Machine-learning estimates.

[ML-r2SCAN with HSE06 band edges] Al32 N31 Sb1 (space group P-43m, #215), N vacancy (remark: further charges may be stable): E(+/0) - E_VBM = 2.51 eV
[ML-DD-RSH-CAM] GeIrSe (space group P21), N on Se's site (remark: further charges may be stable): E(0/−) - E_VBM = 0.34 eV
[ML-r2SCAN+rVV10] film of VTc(110) on VB2(10-11) (remark: this method failed a lab check): work per unit area to separate the interface into two free surfaces = 4.88 J/m^2
[ML-r2SCAN] Ti3Ga on AlGaAs2(110): interfacial energy = 0.40 J/m^2
[an ML model of the study of a defect (r2SCAN, against HSE06's band edges)] ZnNb2S6 (space group C2221), interstitial F (remark: further charges may be stable): formation energy of the defect with the Fermi level at mid-gap, under growth conditions that favour it = 1.16 eV
[ML-r2SCAN] Pd1 Pt2 Rh4(0001) surface (space group R-3m, #166): surface formation energy = 1.45 J/m^2
[ML-r2SCAN+rVV10] Ag1 P1 Rb2 S4(103) surface (space group Fddd, #70): valence band maximum below the vacuum level = 4.48 eV
[ML-r2SCAN] Ca3 Mg1 Mn1 O6 (space group R-3c, #167), neutral Mn vacancy, at the Mn-rich extreme: formation enthalpy = 10.43 eV
[ML-r2SCAN+U+rVV10] F4 Zn1 (space group Cmmm, #65): effective mass of holes = 2.15 m₀
[ML-r2SCAN] Ir (space group Fm-3m, #225), isolated Ge solute atom: enthalpy of solution from the pure element = 0.46 eV
[ML-DD-RSH-CAM] Hf3 O8 Zr1 (space group P-1, #2), Al substitutional on Zr (remark: further charges may be stable): E(0/−) - E_VBM = 1.90 eV
[ML-r2SCAN+rVV10 with HSE06 band edges] Cu(110)/CdO(100) interface, lattice match 2 (remark: this method failed a lab check): Schottky barrier height for electrons = -0.88 eV
[ML-r2SCAN+rVV10] Re(10-10)/monolayer SnS2 junction: unrelaxed W_sep = 7.59 J/m^2
[ML-r2SCAN+U] O2 Po1 (space group P4_2/mmc, #131): average linear thermal expansion coefficient at room temperature = 13.1 ppm/K
[ML-HSE06] C14H14INO (space group P2_1, #4): estimated band gap = 4.08 eV
[ML-r2SCAN] Mg2ZrPd3 (space group Cmmm), (010) surface: surface formation energy = 1.17 J/m^2